Machine-learning estimates, not calculations

surrogate r2SCAN+rVV10 predicts that R32 Ni3Se2(10-11) on P63/mmc Ti(0001) has an interface separation energy of 3.45 J/m^2.
surrogate r2SCAN+rVV10 gives P63/mmc PtSn(10-11) on Pm-3m SrZrO3(100) (remark: this method failed a lab check: work of separation) an interface separation energy of 1.34 J/m^2.
surrogate r2SCAN+rVV10 gives P63/mmc Mg(10-11) on P3m1 CuScS2(11-20) (remark: this method failed a lab check: work of separation) an interface separation energy of 1.06 J/m^2.
surrogate r2SCAN+rVV10 predicts that Pm-3n Mo3Si(100) on P42/nmc ZrO2(001) (remark: this method failed a lab check: work of separation) has an interface separation energy of 1.87 J/m^2.